Predictions of a model fitted to DFT for possibly hypothetical materials (not simulated directly)

We ran ML-r²SCAN+rVV10 on SrN2Br2 (C2/m) and found that its effective mass of electrons is 0.90 mₑ.
When Zn(0001)/FeNi3(111) is calculated with ML-r²SCAN+rVV10 (remark: this method failed a lab check), the work of separation per unit area is 2.95 J/m^2.
We ran ML-r²SCAN+rVV10 on AgZnInSe3 (Cm) and found that its mh* is 0.58 mₑ.
When a-Ag–Ge–Te (16 at.% Ag, 50 at.% Ge and 34 at.% Te) is calculated with ML-r²SCAN+rVV10 (remark: a learned potential made the glass), the E-modulus is 43.5 GPa.
When ZnS(110) covered by TiAl3 is calculated with ML-DFT-r2SCAN, the interfacial energy γ is 0.75 J/m^2.
When monoclinic Zn5TeS6 (C2/c, #15) (temperature: 300) is calculated with ML-r²SCAN+rVV10, the mean κ_lat at 300 K with no phonon–isotope scattering (r2SCAN phonon BTE) is 5.4 W/m-K.
We ran ML-DFT-r2SCAN on crystalline Pt3V deposited on amorphous Al2O3, with 7 interfacial O atoms per nm² (remark: a learned potential made the glass) and found that its unrelaxed work of separation is 2.09 J/m^2.
We ran ML-r²SCAN+rVV10 with HSE06 band edges on 1L HfSe2 on an Ir(111) electrode (remark: this method failed a lab check) and found that its n-type barrier height is 0.43 eV.
When the WO3(001)/Mo(110) interface is calculated with ML-r²SCAN+rVV10 (remark: this method failed a lab check), the interface separation energy is 1.89 J/m^2.
When orthorhombic BaFe2P2O7F2 (Pmmn, #59) is calculated with ML-DFT-HSE06, the clamped-ion dielectric permittivity ε(∞) is 2.78.
When tetragonal GaZn8Zr3 (P4/mmm, #123) is calculated with ML-DFT-r2SCAN, the formation energy per atom is -0.31 eV/atom.
When CdSe(0001) covered by IrSn is calculated with ML-r²SCAN with HSE06 band edges (remark: this method failed a lab check), the n-type barrier height is -0.06 eV.
We ran ML-DFT-r2SCAN on a (211)-oriented tetragonal Be2ZnCaF8 surface (I-4, #82) and found that its γ_surf is 0.58 J/m^2.
We ran ML-r²SCAN+rVV10 on a-Y–C (49 at.% Y and 51 at.% C, 3.122 g/cm3) (remark: a learned potential made the glass) and found that its ΔEf is -0.03 eV/atom.
When Si3Zn deposited on amorphous ZrO2 is calculated with ML-DFT-r2SCAN (remark: a learned potential made the glass; this method failed a lab check), the effective work function is 3.83 eV.
When Pt3Ru deposited on amorphous Al2O3, with 2 interfacial O atoms per nm² is calculated with ML-DFT-r2SCAN (remark: a learned potential made the glass; this method failed a lab check), the effective work function is 5.59 eV.
We ran ML-DFT-r2SCAN on tetragonal Ba2GeO4 (I4/mmm, #139) and found that its clamped-ion permittivity ε∞ computed with the r2SCAN functional is 4.11.
We ran ML-DFT-r2SCAN on a (100)-oriented cubic Zn8Ni24P7 surface (Pm-3m, #221) and found that its γ_surf is 1.63 J/m^2.
We ran an ML model of a learned potential on amorphous As61Al39 oxide and found that its mass density ρm is 3.26 g/cc.
We ran ML-r²SCAN+rVV10 on the (101) surface of Ac2Zn (I4/mmm) and found that its work function Φ is 2.93 eV.
We ran ML-r²SCAN+rVV10 on trigonal ScPSe3 (P-3, #147) and found that its estimated bandgap energy is 1.23 eV.
We ran ML-r²SCAN+rVV10 on monoclinic ordered YBr0.5Cl2.5 (Pm, #6) and found that its effective mass of electrons is 2.35 mₑ.
When orthorhombic RuNi4Co3 (Pmm2, #25) is calculated with ML-revTPSS, the estimated bandgap energy is 0.00 eV.
When HoAs(100)/CdTe(100), lattice match 2 is calculated with ML-r²SCAN+rVV10 (remark: this method failed a lab check), the work of separation per unit area is 0.63 J/m^2.
When As_Se in monoclinic Ba2P2Se6 (P21/c, #14) is calculated with ML-DFT-HSE06 (remark: further charges may be stable), the ε(0/+) − Ev is 0.78 eV.
We ran ML-r²SCAN with HSE06 band edges on H_i in orthorhombic Ag3AsS4 (Pmn21, #31) (under the most favorable growth conditions for the defect) (remark: further charges may be stable) and found that its defect formation enthalpy with the Fermi energy at midgap is 1.14 eV.
When the Ba0.5Pb0.5HfO3/Ca0.5Pb0.5ZrO3 interface grown on LaScO3(001) is calculated with an ML model of a dielectric-dependent hybrid + SOC (remark: this method failed a lab check), the VBO (Ba0.5Pb0.5HfO3 relative to Ca0.5Pb0.5ZrO3) is -0.60 eV.
We ran ML-DFT-r2SCAN on a (100)-oriented monoclinic HfGeSi4O12 surface (C2, #5) and found that its γ_surf is 1.35 J/m^2.
We ran ML-DFT-r2SCAN on tetragonal Ba2OF2 (P42/mcm, #132) and found that its formation energy per atom is -3.52 eV/atom.
We ran ML-HSE06 + SOC on the InGaSb (In fraction 0.9375)/InAlSb (In fraction 0.8125) interface grown on InSb(001) (remark: this method failed a lab check) and found that its VBO (In0.9375Ga0.0625Sb relative to In0.8125Al0.1875Sb) is 0.06 eV.
We ran ML-r²SCAN with hybrid band edges on amorphous Sm0.7Ti0.3O1N0.43 on GaN (remark: a learned potential made the glass; this method failed a lab check; 4f levels left out) and found that its CBO (Sm0.7Ti0.3O1N0.43 relative to GaN) is 0.94 eV.
When the CaZrO3(001)/Ca(111) interface is calculated with ML-r²SCAN+rVV10 with HSE06 band edges, the n-type barrier height is 0.72 eV.